Approximate values: calculated results with some random noise added.

Result for Ge hopping between interstitial positions in CSi (P63mc, 4H, neutral), approximate r²SCAN level, Em (3D, upper bound): about 1.83 eV.
Approximate r²SCAN puts the binding energy of the complex for (V_Be–V_Be) (q = -4) formed from V_Be (q = -2) + V_Be (q = -2) (> 0 is attractive) for the V_Be–V_Be pair in wurtzite BeO (P63mc) (remark: v_Be–v_Be(-4) may not be converged; v_Be–v_Be can rearrange into a lower defect) at about -2.1 eV.
Within approximate HSE, the site-energy difference ΔE (In0.5Al0.5As interior − In0.5Ga0.5As interior) for substitutional Zn on the Al, Ga or In site at the In0.5Al0.5As/In0.5Ga0.5As(001) heterointerface (1.44·10¹⁴ at./cm²) comes to 0.3 eV.
For reference, the approximate r²SCAN (+7/+5) level relative to the valence band maximum for Ge on Zr's site next to N on O's site in monoclinic ZrO2 (P21/c) (remark: the host may rearrange around Ge_Zr–N_O(+7); Ge_Zr–N_O(+7) may not be converged; Ge_Zr–N_O(+5) has rearranged away from the named sites) is about -0.66 eV.
The approximate HSE06 + spin-orbit coupling data give the change in electron barrier height (ΔΦB,n) for In substituting for Si in atomic layer 2 of the interface between amorphous Hf0.50Si0.50 and Si (site 1, coordinated by 1 Hf and 4 Si, sample 3) as 0.11 eV.
If you need the E(impurity at interface) − E(impurity in bulk Ge) for Ga incorporated on Ge or Si sites at the boundary between the Ge layer and the underlying Si(110) (1.59·10¹⁴ at./cm²), approximate r²SCAN gives about 0.2 eV.
We consider a hexagonal Ti2AlC (0001)/zircon-type YVO4 (110) stack (remark: this method failed a lab check: a barrier's change between two metals on one substrate), for which the approximate r2SCAN+rVV10 with HSE06 band edges p-SBH is about 4.1 eV.
For the (0/−1) level relative to the valence band maximum of the F_O–W_Hf pair in ordered Hf0.5Zr0.5O2 (Pc, ordered alloy), approximate PBE0 yields 5.1 eV.
For the C_O–Y_Zr pair in ordered Hf0.5Zr0.5O2 (Pc, ordered alloy) (remark: the host may rearrange around C_O–Y_Zr(+3)), the approximate PBE0 (+3/+2) level relative to the valence band maximum is 2.5 eV.
The approximate r2SCAN+rVV10 number for the work of separation W_sep of the orthorhombic perovskite-structured LaScO3 (100)–RuAl (110) interface (remark: this method failed a lab check: a work of adhesion's change between two substrates) is about 1.17 J/m2.
